Machine-learning estimates, not calculations

{"compound": "InGaAs2", "space_group": "P-4m2", "system": "Fe interstitial migration, ordered zinc-blende, 3+ charge state", "method": "ML-estimated DFT-HSE06", "migration barrier [eV]": 0.89}
{"compound": "alpha-Ge", "system": "Ga–Sb complex (Ga(Ge)–Sb(Ge))", "method": "ML-predicted DFT-HSE06", "pair binding energy (Fermi level at the conduction band minimum, positive means attraction) [eV]": 0.44}
{"compound": "monoclinic ZrO2", "space_group": "P2_1/c", "system": "Y–vacancy complex (Y(Zr)–V(Zr))", "method": "ML-predicted DFT-HSE06", "pair binding energy (Fermi level in the middle of the gap, positive means attraction) [eV]": -0.5}
{"compound": "monoclinic Ga2O3", "system": "Sn–Ni complex (Sn(Ga)–Ni(i))", "method": "ML-estimated DFT-HSE06", "remark": "shallow levels aren't counted", "charge-state transition level (+1/+2) referenced to the VBM [eV]": 2.74}
{"compound": "cubic In2O3", "system": "N–Y complex (N(O)–Y(In))", "method": "ML-estimated DFT-HSE06", "pair binding energy (N(O)′ + Y(In)× ⇌ (N(O)-Y(In))′, positive means attraction) [eV]": -0.32}
{"compound": "La2O3", "space_group": "P-3m1", "system": "As interstitial migration, hexagonal, 1+ charge state", "method": "estimated DFT-HSE06", "migration barrier [eV]": 1.01}
{"compound": "θ-Al2O3", "space_group": "C2/m", "system": "Ga–Zn complex (Ga(Al)–Zn(Al))", "method": "estimated DFT-HSE06", "pair binding energy (Ga(Al)× + Zn(Al)• ⇌ (Ga(Al)-Zn(Al))•, positive means attraction) [eV]": -0.02}
{"compound": "GaSb", "space_group": "F-43m", "system": "vanadium interstitial migration, zinc-blende, 2+ charge state", "method": "ML-DFT-r2SCAN", "migration barrier [eV]": 1.23}
{"compound": "rutile TiO2", "space_group": "P42/mnm", "system": "Br on O's site next to Cl on O's site", "method": "ML-estimated DFT-HSE06", "remark": "shallow levels aren't counted", "charge-state transition level (+4/+6) referenced to the VBM [eV]": 0.32}
{"compound": "C", "space_group": "Fd-3m", "system": "Pt on C's site next to Si on C's site", "method": "surrogate DFT-HSE06", "pair binding energy (Pt(C)′′ + Si(C)× ⇌ (Pt(C)-Si(C))′′, positive means attraction) [eV]": 0.12}
{"compound": "InGaZnO4", "space_group": "P2/m", "system": "Fe on In's site next to Na on Zn's site, an ordered alloy", "method": "ML-estimated DFT-HSE06", "remark": "shallow levels aren't counted", "charge-state transition level (-1/0) referenced to the VBM [eV]": 0.8}
{"compound": "wurtzite AlN", "space_group": "P63mc", "system": "Hf on Al's site next to Nb on Al's site", "method": "surrogate DFT-HSE06", "pair binding energy (Hf(Al)• + Nb(Al)•• ⇌ (Hf(Al)-Nb(Al))•••, positive means attraction) [eV]": -0.99}